Estimates from a network trained on simulations for materials that may not exist (not simulated directly):

Task: estimate the ML-r²SCAN+rVV10 with HSE06 band edges result for Fm-3m SrO(100) on P-3m1 Ho2O2Se(0001) (remark: 4f levels left out).
Answer: conduction band offset Ec(film) − Ec(substrate) 0.03 eV

Task: estimate the ML-r²SCAN+rVV10 with HSE06 band edges result for the MgI2 (0001)/AlNbO4 (20-1) heterojunction.
Answer: conduction band offset Ec(film) − Ec(substrate) 0.34 eV

Task: estimate the ML-r²SCAN+rVV10 with HSE06 band edges result for the MgO (100)/KCl (100) heterojunction.
Answer: conduction band offset Ec(film) − Ec(substrate) 1.36 eV

Q: What does ML-r²SCAN+rVV10 with HSE06 band edges give for the MgAs4 (100)/ZrGeTe4 (010) heterojunction?
A: The conduction band offset Ec(film) − Ec(substrate) is 0.54 eV.

Q: What does ML-r²SCAN+rVV10 with HSE06 band edges give for R-3m RbDyO2(0001) on Pm-3m BaSnO3(100) (remark: 4f levels left out)?
A: The conduction band offset Ec(film) − Ec(substrate) is 4.56 eV.

Task: estimate the ML-r²SCAN+rVV10 with HSE06 band edges result for the MgO (100)/InGaSb2 (100) [zincblende (110)] heterojunction, lattice match 2.
Answer: conduction band offset Ec(film) − Ec(substrate) 4.40 eV

Task: estimate the ML-r²SCAN+rVV10 with HSE06 band edges result for the Bi4Ge3O12 (100)/RbNdS2 (0001) heterojunction (remark: 4f levels left out).
Answer: conduction band offset Ec(film) − Ec(substrate) -0.79 eV

Task: estimate the ML-r²SCAN+rVV10 with HSE06 band edges result for the BeO (10-10)/Cu2ZnSnS4 (100) heterojunction.
Answer: conduction band offset Ec(film) − Ec(substrate) 5.93 eV

Task: estimate the ML-r²SCAN+rVV10 with HSE06 band edges result for the Cr2O3 (0001)/BP (110) heterojunction.
Answer: conduction band offset Ec(film) − Ec(substrate) 1.42 eV

Q: What does ML-r²SCAN+rVV10 with HSE06 band edges give for Pna21 MgSiN2(100) on I-42d CuGaS2(110)?
A: The conduction band offset Ec(film) − Ec(substrate) is 2.16 eV.

Q: What does ML-r²SCAN+rVV10 with HSE06 band edges give for R3m CsGeI3(11-20) on Pm-3m RbGeI3(110)?
A: The conduction band offset Ec(film) − Ec(substrate) is 0.12 eV.

Task: estimate the ML-r²SCAN+rVV10 with HSE06 band edges result for P-3m1 Hf2N2S(01-11) on C2/c Y2SiO5(11-1).
Answer: conduction band offset Ec(film) − Ec(substrate) -1.90 eV

Task: estimate the ML-r²SCAN+rVV10 with HSE06 band edges result for C2/m As2Te3(001) on Fm-3m BaF2(110), fit 2.
Answer: conduction band offset Ec(film) − Ec(substrate) -4.18 eV

Q: What does ML-r²SCAN+rVV10 with HSE06 band edges give for R-3m SrZrN2(10-14) on Fd-3m Ge(111)?
A: The conduction band offset Ec(film) − Ec(substrate) is -0.64 eV.

Q: What does ML-r²SCAN+rVV10 with HSE06 band edges give for the Y2Si2O7 (110)/CaF2 (111) heterojunction?
A: The conduction band offset Ec(film) − Ec(substrate) is -0.67 eV.

Q: What does ML-r²SCAN+rVV10 with HSE06 band edges give for the SiO2 (001) [P4_12_12]/GeS (001) heterojunction?
A: The conduction band offset Ec(film) − Ec(substrate) is 2.16 eV.